Task: estimate the ML-r2SCAN with HSE06 band edges result for interstitial H in NaTcO4 in I41/a (in the growth that favours it most) (remark: further charges may be stable).
Answer: formation energy E_f of the defect with charge +1 for a Fermi level at the top of the valence band -1.86 eV

Q: What does ML-r2SCAN with HSE06 band edges give for an interstitial hydrogen atom (H_i) in anticotunnite lithium oxide (under the most favorable growth conditions for the defect) (remark: further charges may be stable)?
A: The formation energy E_f of the defect with charge +1 for a Fermi level at the top of the valence band is -1.27 eV.

Q: What does ML-r2SCAN+rVV10 with HSE06 band edges give for an interstitial hydrogen atom (H_i) in calcium sulfide in Fm-3m, cubic (under the most favorable growth conditions for the defect) (remark: further charges may be stable)?
A: The formation energy E_f of the defect with charge +1 for a Fermi level at the top of the valence band is 0.26 eV.

Q: What does ML-r2SCAN+rVV10 with HSE06 band edges give for an interstitial hydrogen atom (H_i) in potassium antimonide in Fm-3m, cubic (under the most favorable growth conditions for the defect) (remark: further charges may be stable)?
A: The formation energy E_f of the defect with charge +1 for a Fermi level at the top of the valence band is 0.33 eV.

Q: What does ML-r2SCAN with HSE06 band edges give for nitrogen replacing oxygen (N_O) in strontium stannate in Pnma, orthorhombic (under the most favorable growth conditions for the defect) (remark: further charges may be stable)?
A: The formation energy E_f of the defect with charge +1 for a Fermi level at the top of the valence band is 1.62 eV.

Task: estimate the ML-r2SCAN with HSE06 band edges result for N on O's site in CdV2O6 in C2/m (in the growth that favours it most) (remark: further charges may be stable).
Answer: formation energy E_f of the defect with charge +1 for a Fermi level at the top of the valence band 2.48 eV

Task: estimate the ML-r2SCAN+rVV10 with HSE06 band edges result for cobalt replacing niobium (Co_Nb) in KCu2NbSe4 in Ama2, orthorhombic (under the most favorable growth conditions for the defect) (remark: further charges may be stable).
Answer: formation energy E_f of the defect with charge +1 for a Fermi level at the top of the valence band 0.87 eV

Task: estimate the ML-r2SCAN with HSE06 band edges result for an interstitial hydrogen atom (H_i) in In9Ga6Sb5Se15 in Pnma, orthorhombic (under the most favorable growth conditions for the defect) (remark: further charges may be stable).
Answer: formation energy E_f of the defect with charge +1 for a Fermi level at the top of the valence band 0.63 eV

Task: estimate the ML-r2SCAN with HSE06 band edges result for lanthanum replacing barium (La_Ba) in BaSm2PtO5 in P4/mbm, tetragonal (under the most favorable growth conditions for the defect) (remark: further charges may be stable).
Answer: formation energy E_f of the defect with charge +1 for a Fermi level at the top of the valence band -0.45 eV

Q: What does ML-r2SCAN with HSE06 band edges give for a lithium self-interstitial (Li_i) in NaLi4Zn2F9 in I4/mmm, tetragonal (under the most favorable growth conditions for the defect) (remark: further charges may be stable)?
A: The formation energy E_f of the defect with charge +1 for a Fermi level at the top of the valence band is -3.58 eV.

Q: What does ML-r2SCAN with HSE06 band edges give for Zn on Ba's site in BaZn2Ge2O7 in Cmcm (in the growth that favours it most) (remark: further charges may be stable)?
A: The formation energy E_f of the defect with charge +1 for a Fermi level at the top of the valence band is 0.82 eV.

Q: What does ML-r2SCAN with HSE06 band edges give for antimony replacing oxygen (Sb_O) in Ba4Nb2TeO12 in R3m, rhombohedral (under the most favorable growth conditions for the defect) (remark: further charges may be stable)?
A: The formation energy E_f of the defect with charge +1 for a Fermi level at the top of the valence band is 3.11 eV.

Q: What does ML-r2SCAN with HSE06 band edges give for carbon replacing oxygen (C_O) in strontium zinc oxide in Pnma, orthorhombic (under the most favorable growth conditions for the defect) (remark: further charges may be stable)?
A: The formation energy E_f of the defect with charge +1 for a Fermi level at the top of the valence band is 2.66 eV.

Task: estimate the ML-r2SCAN+rVV10 with HSE06 band edges result for an interstitial hydrogen atom (H_i) in CaAgSbTe3 in P21/m, monoclinic (under the most favorable growth conditions for the defect) (remark: further charges may be stable).
Answer: formation energy E_f of the defect with charge +1 for a Fermi level at the top of the valence band 1.11 eV

Q: What does ML-r2SCAN with HSE06 band edges give for an arsenic vacancy defect (Vac_As) in CaAl2In8Sb3As7 in P-1, triclinic (under the most favorable growth conditions for the defect) (remark: further charges may be stable)?
A: The formation energy E_f of the defect with charge +1 for a Fermi level at the top of the valence band is 1.22 eV.

Q: What does ML-r2SCAN+rVV10 with HSE06 band edges give for C on N's site in ThNBr in P4/nmm (in the growth that favours it most) (remark: further charges may be stable)?
A: The formation energy E_f of the defect with charge +1 for a Fermi level at the top of the valence band is 0.41 eV.

Q: What does ML-r2SCAN+rVV10 with HSE06 band edges give for fluorine replacing selenium (F_Se) in gallium selenide in R3m, rhombohedral (under the most favorable growth conditions for the defect) (remark: further charges may be stable)?
A: The formation energy E_f of the defect with charge +1 for a Fermi level at the top of the valence band is 1.02 eV.

Task: estimate the ML-r2SCAN with HSE06 band edges result for F vacancy in Sr2CdF6 in P2/c (in the growth that favours it most) (remark: further charges may be stable).
Answer: formation energy E_f of the defect with charge +1 for a Fermi level at the top of the valence band -3.66 eV

Task: estimate the ML-r2SCAN with HSE06 band edges result for an interstitial hydrogen atom (H_i) in Ru2Ge3 in Pbcn, orthorhombic (under the most favorable growth conditions for the defect) (remark: further charges may be stable).
Answer: formation energy E_f of the defect with charge +1 for a Fermi level at the top of the valence band 0.88 eV

Task: estimate the ML-r2SCAN with HSE06 band edges result for lead replacing bismuth (Pb_Bi) in β-bismuth oxide (under the most favorable growth conditions for the defect) (remark: further charges may be stable).
Answer: formation energy E_f of the defect with charge +1 for a Fermi level at the top of the valence band 0.07 eV

Q: What does ML-r2SCAN with HSE06 band edges give for neodymium replacing calcium (Nd_Ca) in CaAl4S7 in Pnma, orthorhombic (under the most favorable growth conditions for the defect) (remark: further charges may be stable)?
A: The formation energy E_f of the defect with charge +1 for a Fermi level at the top of the valence band is -2.16 eV.

Q: What does ML-r2SCAN+rVV10 with HSE06 band edges give for a sulfur self-interstitial (S_i) in Zn4SSe3 in P-43m, cubic (under the most favorable growth conditions for the defect) (remark: further charges may be stable)?
A: The formation energy E_f of the defect with charge +1 for a Fermi level at the top of the valence band is 1.91 eV.

Task: estimate the ML-r2SCAN with HSE06 band edges result for niobium replacing zirconium (Nb_Zr) in zirconia in I41/amd, tetragonal (under the most favorable growth conditions for the defect) (remark: further charges may be stable).
Answer: formation energy E_f of the defect with charge +1 for a Fermi level at the top of the valence band -3.02 eV

Task: estimate the ML-r2SCAN+rVV10 with HSE06 band edges result for interstitial H in In2AlAs3 in I-4m2 (in the growth that favours it most) (remark: further charges may be stable).
Answer: formation energy E_f of the defect with charge +1 for a Fermi level at the top of the valence band 1.24 eV

Q: What does ML-r2SCAN with HSE06 band edges give for N on O's site in Ca3Zn3Te2O12 in Ia-3d (in the growth that favours it most) (remark: further charges may be stable)?
A: The formation energy E_f of the defect with charge +1 for a Fermi level at the top of the valence band is 2.34 eV.

Q: What does ML-r2SCAN with HSE06 band edges give for Ba on Na's site in NaPO3 in P21/c (in the growth that favours it most) (remark: further charges may be stable)?
A: The formation energy E_f of the defect with charge +1 for a Fermi level at the top of the valence band is -2.88 eV.

Task: estimate the ML-r2SCAN+rVV10 with HSE06 band edges result for fluorine replacing iron (F_Fe) in RbFe2Se3 in Cmcm, orthorhombic (under the most favorable growth conditions for the defect) (remark: further charges may be stable).
Answer: formation energy E_f of the defect with charge +1 for a Fermi level at the top of the valence band 0.90 eV

Task: estimate the ML-r2SCAN with HSE06 band edges result for interstitial H in Cu2HgSnS4 in I-42m (in the growth that favours it most) (remark: further charges may be stable).
Answer: formation energy E_f of the defect with charge +1 for a Fermi level at the top of the valence band 0.83 eV

Q: What does ML-r2SCAN+rVV10 with HSE06 band edges give for Ag on In's site in In4As3P in Pmm2 (in the growth that favours it most) (remark: further charges may be stable)?
A: The formation energy E_f of the defect with charge +1 for a Fermi level at the top of the valence band is 2.24 eV.

Q: What does ML-r2SCAN with HSE06 band edges give for a sulfur vacancy defect (Va_S) in V3Sb2S5 in Pa-3, cubic (under the most favorable growth conditions for the defect) (remark: further charges may be stable)?
A: The formation energy E_f of the defect with charge +1 for a Fermi level at the top of the valence band is 1.37 eV.

Q: What does ML-r2SCAN with HSE06 band edges give for an interstitial hydrogen atom (H_i) in KMg4(BO3)3 in Ama2, orthorhombic (under the most favorable growth conditions for the defect) (remark: further charges may be stable)?
A: The formation energy E_f of the defect with charge +1 for a Fermi level at the top of the valence band is -1.78 eV.

Task: estimate the ML-r2SCAN with HSE06 band edges result for an interstitial hydrogen atom (H_i) in BaLa2MgO5 in I4/mcm, tetragonal (under the most favorable growth conditions for the defect) (remark: further charges may be stable).
Answer: formation energy E_f of the defect with charge +1 for a Fermi level at the top of the valence band -1.66 eV